These calculated values have been blurred a little, so none is exact

| Crystal | Symmetry | Case | Functional | Remark | Result |
|---|---|---|---|---|---|
| zinc-blende SiGe | F-43m | Sn on Ge's site next to a vacancy of Si, an ordered alloy | approximate HSE06 | Sn_Ge(0) can rearrange into a lower defect | binding energy of the +1 complex 0.67 eV |
| zinc-blende GaAs | - | single N atom replacing As directly beside Cu on the Ga sublattice | approximate HSE06 | - | fixed-charge binding energy (q = 0) 0.48 eV |
| baddeleyite-type HfO2 | - | nearest-neighbour configuration of substitutional F on the O site and Sn at a site normally held by Hf | approximate HSE06 | - | fixed-charge binding energy (q = -1) 0.82 eV |
| 4H-SiC | - | C_Si substitutional defect in the first coordination shell of Ga on the Si sublattice | approximate HSE06 | - | binding energy (attraction positive) for C_Si(0) + Ga_Si(0) → C_Si–Ga_Si(0) 0.53 eV |
| tetragonal SrTiO3 | - | complex of an iron atom occupying a titanium site and a V_O vacancy | approximate HSE06 | sensitive to the host's soft mode; the perfect host can distort, which the reference lacks | association energy for Fe_Ti(0) + v_O(+2) → Fe_Ti–v_O(+2) 0.15 eV |
| wurtzite GaN | P63mc | In on the Ga site next to a Mn atom occupying a Ga site | approximate HSE06 | - | binding energy associated with In_Ga(0) + Mn_Ga(0) → In_Ga–Mn_Ga(0) 0.03 eV |
| bixbyite Y2O3 | - | Zr_Y-Zr_Y pair | approximate HSE06 | - | energy released by the reaction Zr_Y(0) + Zr_Y(0) → Zr_Y–Zr_Y(0) 0.08 eV |
| wurtzite ZnO | P63mc | nearest-neighbour pair of substitutional Cl on the O site and Li substituting for Zn | approximate HSE06 | Li_Zn probably holds its hole too weakly here | binding energy (positive if they attract) (Fermi level at mid-gap) 0.46 eV |
| hexagonal La2O3 | - | nearest-neighbour configuration of substitutional Ge on the La site and F substituting for O | approximate HSE06 | - | pair binding energy at total charge +2 -0.01 eV |
| crystalline InGaZnO4, with Ga and Zn ordered in rows | - | vacancy of Ga next to a vacancy of O | approximate HSE06 | v_Ga can rearrange into a lower defect | complex binding energy for total charge -1 2.81 eV |
| diamond cubic Si | Fd-3m | complex of arsenic at a silicon site and a fluorine atom at an interstitial site | approximate HSE06 | - | binding energy (positive if they attract) (As_Si(+1) + F_i(+1) → As_Si–F_i(+2)) -0.57 eV |
| β-Ga2O3 | C2/m | one Zr atom in place of a host Ga atom immediately neighbouring the Ga monovacancy | approximate HSE06 | Zr_Ga–v_Ga(+2) can rearrange into a lower defect; the host may rearrange around Zr_Ga–v_Ga(+2); Zr_Ga–v_Ga can rearrange into a lower defect; v_Ga(+1) can rearrange into a lower defect; the host may rearrange around v_Ga(+1); v_Ga can rearrange into a lower defect | charge-conserving binding energy for Zr_Ga(+1) + v_Ga(+1) → Zr_Ga–v_Ga(+2) -0.84 eV |
| bixbyite In2O3 | Ia-3 | Ga on In's site next to interstitial O | approximate HSE06 | - | pair binding energy (Ga_In(0) + O_i(0) → Ga_In–O_i(0)) 0.33 eV |
| diamond-cubic Ge | Fd-3m | Al on the Ge site paired with Si substituting for Ge | approximate HSE06 | - | binding energy associated with Al_Ge(-1) + Si_Ge(0) → Al_Ge–Si_Ge(-1) -0.06 eV |
| zinc-blende BAs | - | As_B substitution paired with a C_As substitution | approximate HSE06 | As_B–C_As can rearrange into a lower defect | binding energy (positive if they attract) (As_B(0) + C_As(-1) → As_B–C_As(-1)) 1.58 eV |
| alpha-quartz GeO2 | P3121 | P substituting for Ge beside a N atom occupying an O site | approximate HSE06 | the host may rearrange around P_Ge(-1) | binding energy at E_F = the conduction band's bottom 0.96 eV |
| zircon, ZrSiO4 | - | lanthanum at a zirconium site next to an oxygen vacancy | approximate HSE06 | - | neutral complex dissociation energy 3.8 eV |
| monoclinic ZrO2 | - | nearest-neighbour configuration of one Ga atom in place of a host Zr atom and substitutional Al on the Zr site | approximate HSE06 | the host may rearrange around Al_Zr–Ga_Zr(+2); the host may rearrange around Al_Zr(+1); the host may rearrange around Ga_Zr(+2) | binding energy for E_F pinned at the host's own trapped hole's level 0.99 eV |
| alpha-Al2O3 | R-3c | substitutional La on the Al sublattice paired with an O atom at an interstitial site | approximate HSE06 | - | defect-pair binding energy for La_Al(+1) + O_i(+1) → La_Al–O_i(+2) 0.38 eV |
| zinc-blende GaP | F-43m | Cd at a Ga site next to substitutional Mg on the Ga sublattice | approximate HSE06 | - | binding energy of the complex formed via Cd_Ga(-1) + Mg_Ga(-1) + h⁺ → Cd_Ga–Mg_Ga(-1) -0.09 eV |
| zinc-blende InP | - | Cd_In substitutional defect immediately neighbouring a vacant In site | approximate HSE06 | Cd_In–v_In(0) can rearrange into a lower defect; the host may rearrange around Cd_In–v_In(0); Cd_In–v_In can rearrange into a lower defect; v_In(0) can rearrange into a lower defect; the host may rearrange around v_In(0); v_In can rearrange into a lower defect | binding energy (Fermi level at the valence band's top) 1.96 eV |
| diamond | - | nearest-neighbor pair of S on the C site and Mg on the C site | approximate HSE06 | - | energy gain upon Mg_C(0) + S_C(+2) → Mg_C–S_C(+2) 2.6 eV |
| zinc-blende ZnTe | - | complex of an Al atom occupying a Zn site and Cl at a Te site | approximate HSE06 | Al_Zn–Cl_Te can rearrange into a lower defect | reaction energy gain for Al_Zn(+1) + Cl_Te(+1) → Al_Zn–Cl_Te(+2) -0.34 eV |
| 2H-MoS2 | - | Cl on S's site next to Ti on Mo's site | approximate HSE06 | - | energy released by the reaction Cl_S(+1) + Ti_Mo(-2) → Cl_S–Ti_Mo(-1) 2.07 eV |